# Predictions of a model fitted to DFT for materials that may not exist

We ran ML-r²SCAN+rVV10 on the Co(0001)/single-layer α-In₂Se₃ (tetrahedral In down) contact and found that its ideal work of separation (unrelaxed) is 2.00 J m⁻².

When the RuAl(110)/single-layer HfS₂ contact is calculated with ML-r²SCAN+rVV10, the ideal work of separation (unrelaxed) is 1.61 J m⁻².

When the Ga(010)/single-layer phosphorene contact is calculated with ML-r²SCAN+rVV10, the ideal work of separation (unrelaxed) is 1.14 J m⁻².

When the NiAl(110)/single-layer PtTe₂ contact is calculated with ML-r²SCAN+rVV10, the ideal work of separation (unrelaxed) is 1.08 J m⁻².

When the Y(101̄0)/single-layer arsenene contact is calculated with ML-r²SCAN+rVV10, the ideal work of separation (unrelaxed) is 5.05 J m⁻².

We ran ML-r²SCAN+rVV10 on monolayer HfSe2 on RhTe2 and found that its ideal work of separation (unrelaxed) is 0.28 J m⁻².

When the Re(101̄0)/single-layer GeSe contact is calculated with ML-r²SCAN+rVV10, the ideal work of separation (unrelaxed) is 3.87 J m⁻².

We ran ML-r²SCAN+rVV10 on monolayer GeS on Ag(100) and found that its ideal work of separation (unrelaxed) is 0.82 J m⁻².

We ran ML-r²SCAN+rVV10 on the Sb(011̄2)/single-layer GeS contact and found that its ideal work of separation (unrelaxed) is 0.40 J m⁻².

We ran ML-r²SCAN+rVV10 on the Ag(100)/single-layer ZrSe₂ contact and found that its ideal work of separation (unrelaxed) is 0.85 J m⁻².

We ran ML-r²SCAN+rVV10 on the Al(100)/single-layer PdSe₂ contact and found that its ideal work of separation (unrelaxed) is 3.68 J m⁻².

We ran ML-r²SCAN+rVV10 on monolayer ZrSe2 on Rh(110) and found that its ideal work of separation (unrelaxed) is 1.81 J m⁻².

When the VSe₂/single-layer MoSSe (S side down) contact is calculated with ML-r²SCAN+rVV10, the ideal work of separation (unrelaxed) is 0.31 J m⁻².

We ran ML-r²SCAN+rVV10 on monolayer PdS2 on IrTe2 and found that its ideal work of separation (unrelaxed) is 0.31 J m⁻².

When monolayer PdS2 on HfSiS is calculated with ML-r²SCAN+rVV10, the ideal work of separation (unrelaxed) is 0.29 J m⁻².

We ran ML-r²SCAN+rVV10 on the Co(0001)/single-layer SnO contact and found that its ideal work of separation (unrelaxed) is 1.58 J m⁻².